Calculated results with some random noise added

Task: estimate the approximate HSE result for Li on Al's site next to S on N's site in wurtzite AlN [P63mc].
Answer: association energy for Li_{Al}⁻² + S_{N}⁺¹ → (Li_{Al}-S_{N})⁻¹ (positive if bound) 1.93 eV

Task: estimate the approximate HSE result for a Zn atom occupying a Ga lattice site next to a N atom occupying an O lattice site in β-Ga2O3 [C2/m, monoclinic] (remark: N_O–Zn_Ga(+6) is lower with its parts further apart; N_O–Zn_Ga(+6) may not be converged).
Answer: association energy for N_{O}⁺⁴ + Zn_{Ga}⁺¹ + h⁺ → (N_{O}-Zn_{Ga})⁺⁶ (positive if bound) 1.42 eV

Task: estimate the approximate HSE result for Si on Ga's site next to a vacancy of As in zinc-blende GaAs [F-43m] (remark: Si_Ga–v_As can rearrange into a lower defect; v_As can rearrange into a lower defect).
Answer: association energy for Si_{Ga}⁺¹ + V_{As}⁺¹ → (Si_{Ga}-V_{As})⁺² (positive if bound) -0.37 eV

Task: estimate the approximate HSE result for a Ti atom occupying a Zr lattice site next to a F atom occupying an O lattice site in monoclinic ZrO2.
Answer: association energy for n-type limit, EF = Ec (positive if bound) 0.73 eV

Task: estimate the approximate HSE result for a Mg atom occupying a Ga lattice site next to a Mg atom occupying a Ga lattice site in GaP.
Answer: association energy for EF = Ev + Eg/2 (positive if bound) -0.35 eV

Q: What does approximate HSE give for an interstitial F atom next to a S atom occupying an O lattice site in monoclinic HfO2 (remark: S_O–F_i can rearrange into a lower defect; F_i can rearrange into a lower defect)?
A: The association energy for EF = Ev + Eg/2 (positive if bound) is 0.53 eV.

Q: What does approximate HSE give for an interstitial H atom next to an O-on-N antisite defect in Si2N2O [Cmc2_1, orthorhombic]?
A: The association energy for O_{N}⁺¹ + H_{i}⁻¹ → (O_{N}-H_{i})⁰ (positive if bound) is 3.1 eV.

Task: estimate the approximate HSE result for a Ti atom occupying a Si lattice site next to a Ga atom occupying a Si lattice site in 4H-SiC [P6_3mc, hexagonal].
Answer: association energy for Ga_{Si}⁰ + Ti_{Si}⁰ → (Ga_{Si}-Ti_{Si})⁰ (positive if bound) -0.25 eV

Q: What does approximate HSE give for a substitutional Zn atom next to a substitutional P atom in Si?
A: The association energy for EF = Ev + Eg/2 (positive if bound) is 1.34 eV.

Task: estimate the approximate HSE result for C on N's site next to interstitial Ga in wurtzite GaN [P63mc].
Answer: association energy for C_{N}⁻¹ + Ga_{i}⁺³ → (C_{N}-Ga_{i})⁺² (positive if bound) 2.38 eV

Q: What does approximate HSE give for the Si vacancy next to a P atom occupying a Ge lattice site in zinc-blende Si0.5Ge0.5 [F-43m, cubic] (ordered alloy structure)?
A: The association energy for n-type limit, EF = Ec (positive if bound) is 1.69 eV.

Q: What does approximate HSE give for a Si atom occupying an Y lattice site next to an Al atom occupying an Y lattice site in C-type Y2O3 (remark: some electrons of Al_Y–Si_Y(-2) may be the host's own)?
A: The association energy for Al_{Y}⁻¹ + Si_{Y}⁻¹ → (Al_{Y}-Si_{Y})⁻² (positive if bound) is 0.41 eV.

Task: estimate the approximate HSE result for the O vacancy next to a Hf atom occupying a Ge lattice site in α-quartz GeO2 [P3_121, trigonal].
Answer: association energy for neutral defects (positive if bound) -0.29 eV

Q: What does approximate HSE give for O on P's site next to Se on P's site in zinc-blende InP [F-43m]?
A: The association energy for EF = Ev + Eg/2 (positive if bound) is -0.12 eV.

Task: estimate the approximate HSE result for an interstitial H atom next to an interstitial H atom in hafnon (HfSiO4).
Answer: association energy for neutral defects (positive if bound) 3.91 eV

Task: estimate the approximate HSE result for a F self-interstitial next to a Na atom occupying a Ca lattice site in fluorite CaF2.
Answer: association energy for Na_{Ca}⁰ + F_{i}⁰ → (Na_{Ca}-F_{i})⁰ (positive if bound) 0.37 eV

Q: What does approximate HSE give for the Ga vacancy next to a Zn-on-Ga antisite defect in ZnGaInO4 [P2/m, monoclinic] (ordered alloy structure) (remark: the host may rearrange around Zn_Ga–v_Ga(-1); the host may rearrange around v_Ga(0); v_Ga can rearrange into a lower defect)?
A: The association energy for Zn_{Ga}⁻¹ + V_{Ga}⁰ → (Zn_{Ga}-V_{Ga})⁻¹ (positive if bound) is 0.35 eV.

Q: What does approximate HSE give for a Ti atom occupying a Si lattice site next to a Mg atom occupying a Si lattice site in beta-Si3N4 [P6_3/m, hexagonal]?
A: The association energy for Mg_{Si}⁻² + Ti_{Si}⁰ → (Mg_{Si}-Ti_{Si})⁻² (positive if bound) is 0.27 eV.

Task: estimate the approximate HSE result for B on Mg's site next to a vacancy of Mg in MgO [Fm-3m].
Answer: association energy for B_{Mg}⁺¹ + V_{Mg}⁺¹ → (B_{Mg}-V_{Mg})⁺² (positive if bound) 0.6 eV

Q: What does approximate HSE give for an Y atom occupying a Zr lattice site next to a F atom occupying an O lattice site in ordered Hf0.5Zr0.5O2 [Pc, monoclinic] (ordered alloy structure)?
A: The association energy for neutral defects (positive if bound) is 4.94 eV.

Task: estimate the approximate HSE result for an interstitial O atom next to a substitutional Si atom in Ge.
Answer: association energy for n-type limit, EF = Ec (positive if bound) 1.08 eV

Task: estimate the approximate HSE result for a Re atom occupying a W lattice site next to a Cl atom occupying a Se lattice site in 2H-WSe2 (remark: the donor level of Re_W is probably too deep).
Answer: association energy for Cl_{Se}⁰ + Re_{W}⁰ → (Cl_{Se}-Re_{W})⁰ (positive if bound) 0.75 eV

Task: estimate the approximate HSE result for a Mg atom occupying a Ti lattice site next to a La atom occupying a Sr lattice site in antiferrodistortive TiSrO3 (remark: sensitive to the host's soft mode; the perfect host can distort, which the reference lacks; the host may rearrange around La_Sr–Mg_Ti(+1); the host may rearrange around Mg_Ti(0)).
Answer: association energy for Fermi level at the host's own trapped hole's level (positive if bound) 0.06 eV